ML-r²SCAN with HSE06 band edges predicts that the Sn₄As₃–β-Ga₂O₃ (100) interface (remark: this method failed a lab check) has an electron barrier of 0.7 eV.
an ML model of the study of a defect (r²SCAN+rVV10, against HSE06's band edges) predicts that an interstitial F atom in InAs [P6₃mc] (remark: further charges may be stable) has a defect's formation energy in mid-gap, under the growth that favours it of 0.9 eV.
ML-r²SCAN+rVV10 with HSE06 band edges gives Pd (001)/C (110) (diamond structure) an electron barrier of 4.0 eV.
ML-DFT (r2SCAN) gives the (10-1) surface of FeTaO4 [P2/c] an adsorption energy of H2O by r2SCAN of -1.0 eV.
ML-r²SCAN+rVV10 with HSE06 band edges gives Fm-3m Rb2SnCl6(100) on R-3m B(10-11) a valence offset (film less substrate) of -2.9 eV.
ML-HSE06+SOC predicts that the junction between ZnCdSe (Zn fraction 0.1875) and CdS, pseudomorphic on In₀.₃₇₅Al₀.₃₁₂₅Ga₀.₃₁₂₅P(110) (remark: this method failed a lab check) has an electron barrier from the first layer into the second of 0.0 eV.
ML-hybrid DFT (HSE06) predicts that YZrGe [P4/nmm] has an estimated band gap of 0.0 eV.
ML-DFT (PBEsol) predicts that V4GeSi7 [C2] has a bulk modulus of 186 GPa.
ML-DFT (r2SCAN) gives a-IGTO (In:Ga:Sn = 74:19:7) (remark: a learned potential made the glass) a static dielectric constant of 15.
ML-r²SCAN with hybrid band edges predicts that amorphous Pr0.9Ta0.1O1.6 on 4H-SiC (remark: a learned potential made the glass; this method failed a lab check; 4f levels left out) has an electron barrier of 0.0 eV.
ML-HSE06+SOC predicts that the junction between Si₀.₇₅Ge₀.₁₂₅Sn₀.₁₂₅ and SiGe (Ge fraction 0.5), pseudomorphic on GaAs(110) (remark: this method failed a lab check) has an electron barrier from the first layer into the second of 0.1 eV.
ML-r²SCAN+rVV10 predicts that Sc(0001) on Ta-ended TaN(10−11) (tungsten carbide structure) (remark: this method failed a lab check) has a work of separation of 3.7 J/m².